| crystal | space group | method | refractive index at 589 nm (across c) |
|---|---|---|---|
| Cu2Pd(NH3)2(SN)6 | P-3m1 | ML-r²SCAN+rVV10 shifted to the HSE06 gap | 2.76 |
| Tl2KRuCl6 (thallium potassium ruthenium chloride) | P-3m1, trigonal | ML-r²SCAN+rVV10 shifted to the HSE06 gap | 2.04 |
| CsPO2(CO3) | P63/mmc, hexagonal | ML-r²SCAN shifted to the HSE06 gap | 1.56 |
| MgAl2S4 (magnesium aluminum sulfide) | I-4, tetragonal | ML-r²SCAN shifted to the HSE06 gap | 2.16 |
| KMgTlGa2Cl10 | R-3, rhombohedral | ML-r²SCAN+rVV10 shifted to the HSE06 gap | 1.77 |
| YGdNp2O8 | I-4m2 | ML-r²SCAN shifted to the HSE06 gap | 2.47 |
| CsLiZnTe2 (cesium lithium zinc telluride) | I-4m2, tetragonal | ML-r²SCAN+rVV10 shifted to the HSE06 gap | 2.61 |
| CoSb2S4 | P42/m, tetragonal | ML-r²SCAN+U shifted to the HSE06 gap | 3.52 |
| Zn2SnSiP4 | I-4, tetragonal | ML-r²SCAN shifted to the HSE06 gap | 3.45 |
| AgMg2IO6 | R3, rhombohedral | ML-r²SCAN+U shifted to the HSE06 gap | 1.99 |
| HBaInF6 | P-31c | ML-r²SCAN shifted to the HSE06 gap | 1.44 |
| K2MnTi2O7 (potassium manganese titanium oxide) | R32, rhombohedral | ML-r²SCAN+U shifted to the HSE06 gap | 2.06 |
| Ba2CrPuO6 | I4/mmm | ML-r²SCAN+U shifted to the HSE06 gap | 2.35 |
| BaSrZrO4 (barium strontium zirconium oxide) | I4mm, tetragonal | ML-r²SCAN+rVV10 shifted to the HSE06 gap | 1.98 |
| AcBiOSe2 | P4/nmm, tetragonal | ML-r²SCAN shifted to the HSE06 gap with spin–orbit coupling | 3.04 |
| AgLaP2Se6 | R-3 | ML-r²SCAN shifted to the HSE06 gap with spin–orbit coupling | 3.13 |